Sc2Pt9Ti (P4/mmm); ML-r2SCAN; reflectance (633 nm): 59.1 %
Cu2BeGe (P4/mmm); ML-r2SCAN; reflectance (633 nm): 68.6 %
BaRuTiSb2 (P21/m); ML-r2SCAN+rVV10; reflectance (633 nm): 43.2 %
Ta3Co2Fe (P4/mmm); ML-r2SCAN; reflectance (633 nm): 50.5 %
BaPt2Ga4Al (R-3m); ML-r2SCAN; reflectance (633 nm): 58.9 %
La3Zn4Sn18Ir3 (Imm2); ML-r2SCAN; reflectance (633 nm): 63.4 %
Pd8Ga2As (Immm); ML-r2SCAN; reflectance (633 nm): 59.1 %
Y3Rh7Cu2 (R-3m); ML-r2SCAN; reflectance (633 nm): 66.9 %